Machine-learning estimates, not calculations

Formula, Method, Remark, Result
cubic ScPt3(111)/cubic ZrW2(111) stack, ML-estimated r2SCAN+rVV10, -, interface separation energy 5.21 J/m^2
cubic CoSi2(110)/cubic LaNi2(110) stack, ML-estimated r2SCAN+rVV10, -, interface separation energy 3.71 J/m^2
tetragonal In(110)/cubic TmTl(100) stack, ML-estimated r2SCAN+rVV10, -, interface separation energy 2.12 J/m^2
rhombohedral PtCoO2(0001)/cubic LaRh2(110) stack, ML-estimated r2SCAN+rVV10, -, interface separation energy 4.84 J/m^2
monoclinic CoGe(001)/hexagonal Ta4AlC3(0001) stack, ML-estimated r2SCAN+rVV10, -, interface separation energy 4.28 J/m^2
C2/m TaSb2(001) on Fddd TiGe2(010), ML-estimated r2SCAN+rVV10, -, interface separation energy 2.47 J/m^2
cubic Co2MnSi(110)/rhombohedral KDyS2(10-14) stack, ML-estimated r2SCAN+rVV10, this method failed a lab check: work of separation, interface separation energy 1.23 J/m^2
tetragonal Hf5Te4(110)/rhombohedral CaPdF6(01-12) stack, ML-estimated r2SCAN+rVV10, this method failed a lab check: work of separation, interface separation energy 3.02 J/m^2
Pm-3n V3Ge(110) on F-43m LiZnN(110), ML-estimated r2SCAN+rVV10, this method failed a lab check: work of separation, interface separation energy 3.46 J/m^2
orthorhombic Ni3B(010)/cubic ZrRu(100) stack, ML-estimated r2SCAN+rVV10, -, interface separation energy 5.22 J/m^2
P63/mmc Lu(0001) on I41md NbP(101), ML-estimated r2SCAN+rVV10, -, interface separation energy 4.32 J/m^2
R-3m Ti8C5(01-12) on Pna21 BiInO3(110), ML-estimated r2SCAN+rVV10, this method failed a lab check: work of separation, interface separation energy 2.42 J/m^2
cubic Cu(111)/rhombohedral AgScO2(11-20) stack, ML-estimated r2SCAN+rVV10, this method failed a lab check: work of separation, interface separation energy 1.27 J/m^2
tetragonal NbP(101)/monoclinic TaAs2(20-1) stack, ML-estimated r2SCAN+rVV10, -, interface separation energy 2.14 J/m^2
cubic TbTe(100)/tetragonal TaMoN(001) stack, ML-estimated r2SCAN+rVV10, -, interface separation energy 1.15 J/m^2
Co(0001) deposited on TiC(001) (rock salt type), ML-estimated r2SCAN+rVV10, "this method has passed no lab check, and failed one on pairs that react", work of interfacial separation per unit area 3.28 J/m^2